At the ML-DFT-r2SCAN level, BiYCa2Na2Cl12 (space group P4mm, no. 99) shows an electronic permittivity by r2SCAN of 2.90. At the ML-r2SCAN+rVV10 level, a-B37Ga63 (2.581 g/cc) (remark: a learned potential made the glass) shows a Young's modulus of 152 GPa. According to ML-DFT-r2SCAN, Ga32As31 (space group P-43m, no. 215) has a plasma energy in r2SCAN of 2.25 eV. According to ML-DFT-PBEsol, a (0001) slab of Nb4Ti13O4N15 (space group P-3m1, no. 164) has a surface energy of 0.06 J/m2. At the ML-r2SCAN+rVV10 level, Ir(001) bonded to B-terminated aluminium diboride-type ZrB2(0001) (remark: this method failed a lab check) shows a work of separation of 5.81 J/m². According to ML-DFT-r2SCAN, a (001) slab of V2TiB2N (space group Pmmn, no. 59) has a work function of 3.15 eV. At the ML-DD-RSH-CAM level, a missing Cu atom in CuInSiMg4 (space group I-4, no. 82) (remark: further charges may be stable) shows a transition level above valence band (0/-1) of 0.39 eV. At the ML-DFT-r2SCAN level, non-crystalline Ge55Si23Ta22 (remark: a learned potential made the glass) shows a formation energy of 0.13 eV/atom.